Machine-learning estimates, not calculations

| Compound | Space group | System | Functional | Migration barrier [eV] |
|---|---|---|---|---|
| BAs | F-43m, no. 216 | Geᵢ diffusion, zinc-blende, 2+ charge state | ML-estimated r2SCAN | 1.8 |
| Si₃N₄ | P6₃/m, no. 176 | Se–vacancy pair moving on the N sublattice, β-phase, neutral charge state | ML-estimated r2SCAN | 5.14 |
| SnO | P4/nmm, no. 129 | Mnᵢ diffusion, tetragonal, 3+ charge state | ML-predicted HSE06 | 0.72 |
| SnO2 | P42/mnm | Y migration by the vacancy mechanism, rutile, on Sn's site, paired with a vacancy of Sn, charge -5 | estimated r2SCAN | 2.81 |
| Sc₂O₃ | Ia-3, no. 206 | Baᵢ diffusion, bixbyite, 2+ charge state | ML-estimated r2SCAN | 2.11 |
| SiC | P6₃mc, no. 186 | Cr–vacancy pair moving on the Si sublattice, 4H, 3+ charge state | ML-predicted HSE06 | 5.45 |
| AlN | - | Pᵢ diffusion, 3+ charge state | ML-estimated r2SCAN | 1.5 |
| TiN | - | La–vacancy pair moving on the Ti sublattice | ML-predicted r2SCAN | 4.38 |
| ZrO2 | P21/c | Al migration by the vacancy mechanism, monoclinic, on Zr's site, paired with a vacancy of Zr, charge -5 | ML-estimated r2SCAN | 2.22 |
| ZnSe | - | Inᵢ diffusion, 3+ charge state | ML-r2SCAN | 1.18 |
| GeO2 | P42/mnm | Mo migration by the vacancy mechanism, rutile, on Ge's site, paired with a vacancy of Ge, charge -2 | surrogate r2SCAN | 3.33 |
| HfO₂ | Pca2₁, no. 29 | Te–vacancy pair moving on the O sublattice, polar orthorhombic, neutral charge state | ML-predicted r2SCAN | 3.11 |